ML-r2SCAN predicts that Ca2GeO4 (Pbam, #55) has an εs of 14.4.

ML-r2SCAN+U and HSE06 gives Mo3Ni6CrTi2O18 (P63mc, #186) an εs of 13.7.

ML-r2SCAN gives TiSmNaO4 (P-31m, #162) an εs of 18.7.

ML-r2SCAN gives YInAs2O8 (I-4m2, #119) an εs of 10.9.

ML-r2SCAN gives C20H18F4N2NiO6 (P-1, #2) an εs of 3.89.

ML-r2SCANh predicts that ScAu2YSe2O2 (Cmme, #67) has an εs of 23.9.

ML-r2SCAN predicts that Ca2Hf3O8 (C2/m) has an εs of 14.8.

ML-r2SCAN predicts that MgNa2Si3Ge (P-43m, #215) has an εs of 20.3.

ML-r2SCAN gives La2Am3Al2SbO13 (Pmmm) an εs of 25.5.

ML-r2SCAN gives K3Nb3O12In2 (P31m, #157) an εs of 25.4.

ML-r2SCAN predicts that MoAl2O6 (Pbcm, #57) has an εs of 24.5.

ML-r2SCAN predicts that NbTiNaO5 (P-1, #2) has an εs of 33.9.

ML-r2SCAN and r2SCAN+rVV10 gives Cu2Ta2Na4Ge2Se8S3 (C2, #5) an εs of 9.1.

ML-r2SCANh predicts that ZnMgSiO4 (Pnma, #62) has an εs of 8.5.

ML-r2SCAN predicts that GaAlSi6C6N2 (P21/c, #14) has an εs of 10.4.

ML-HSEsol gives Ga3Al13SiCN16 (Pbcm, #57) an εs of 8.6.

ML-r2SCAN+U, with HSE06's ε∞ predicts that NiSr3O4 (C2/c, #15) has an εs of 15.2.

ML-r2SCAN and r2SCAN+rVV10 predicts that Hg2Mg2Te3Se (C2, #5) has an εs of 12.5.

ML-r2SCAN predicts that InGaO3 (Pnma, #62) has an εs of 19.1.

ML-r2SCAN, with HSE06's ε∞ gives NbMnLaBaO6 (Pc, #7) an εs of 34.9.

ML-r2SCAN predicts that HgBaRbSb (P4/nmm, #129) has an εs of 20.9.

ML-HSEsol predicts that Be2AgInCl4 (I222, #23) has an εs of 11.0.

ML-r2SCAN predicts that Ba4PoGe2O11 (R-3m, #166) has an εs of 21.3.

ML-r2SCAN and r2SCAN+rVV10 gives Cd4Se3S (Pmn21, #31) an εs of 9.5.

ML-r2SCAN gives MnBaLi2O4 (P63cm, #185) an εs of 14.4.

ML-r2SCAN and r2SCAN+rVV10 predicts that P2TeSe2 (R3m, #160) has an εs of 182.

ML-PBE0 predicts that TiZnO3 (R-3, #148) has an εs of 23.6.

ML-r2SCAN+U and HSE06 predicts that SrLaMnSbO6 (P21) has an εs of 18.1.

ML-r2SCAN+U and HSE06 predicts that FeLaCaTeO6 (Pc, #7) has an εs of 29.5.

ML-r2SCAN gives RaCaPF (P4/nmm) an εs of 14.1.

ML-r2SCAN and r2SCAN+rVV10 predicts that C18H10FeN4 (P-1) has an εs of 4.39.

ML-r2SCAN predicts that LaAsO4 (I41/amd, #141) has an εs of 10.2.